According to ML-r2SCAN, Ir2ZrIn in Fm-3m has a θCW of 308 K. According to ML-r2SCAN, NaLiTiO3 in C2/c has a gap to the next-higher conduction band of 0.26 eV. At the ML-r2SCAN level, NiPt2Ag4 intermetallic in R-3m, #166 shows an E_coh with spin-orbit coupling of 3.74 eV per atom. According to ML-r²SCAN+rVV10 shifted to the HSE06 gap, the francium sodium tantalum selenide FrNa2TaSe4 in I-42m, #121 has a refractive index in the long-wavelength limit of 2.13. At the ML-r²SCAN+U shifted to the HSE06 gap level, the magnesium zinc titanium oxide Mg2Zn3Ti5O15 in Cc, #9 shows an estimated E_onset − Eg of 0.171 eV. At the ML-r2SCAN level, Y2ScMnFe5Pd4Pt3 in P-4m2, #115 shows an imaginary part of the interband dielectric function at 0.5 eV of 65. At the ML-r²SCAN+rVV10 level, the calcium lead sulfide Ca3Pb4S7 in R3, #146 shows a net spin moment of 0.000 μ_B/atom. According to ML-r2SCAN, RuRe3 intermetallic in I4/mmm, #139 has a Poisson coefficient of 0.266. At the ML-r²SCAN+U shifted to the HSE06 gap level, the cadmium gold fluoride Cd6AuF11 in P1, #1 shows a direct optical absorption onset E_onset at 10 μm⁻¹ of 4.03 eV. According to ML-r2SCAN, Pd4GaN2P in P-6m2, #187 has an absorption cross section per particle volume (C_abs/V) for a small sphere immersed in water, 700 to 1350 nm of 7.23 μm²/μm³. According to ML-r2SCAN, Cu3S4 in Fd-3m has a B/G ratio of 3.72. According to ML-r2SCAN, Ca4Zr15Ta2Si3C15 in C2/c has an rms band velocity at the Fermi level of 3.40 ×10⁵ m/s. According to ML-r²SCAN+rVV10, C9H20Cl4Br4O2Si in P21, #4 has a gap to the next-higher conduction band of 0.03 eV. According to ML-r2SCAN, Pt2SnBi intermetallic in Pmmn, #59 has a reflectivity for light of wavelength 450 nm of 56.5 %. At the ML-r2SCAN level, the scandium titanium silicide Sc4TiSi5 in P4/mmm, #123 (remark: probably metallic, and in good metals electrons carry most of the heat) shows a κph,min of 1.38 W m⁻¹ K⁻¹. According to ML-r²SCAN+rVV10, Li6Ni2BiRuO10 in Pnma, #62 has a calculated density of 5.67 g/cm³.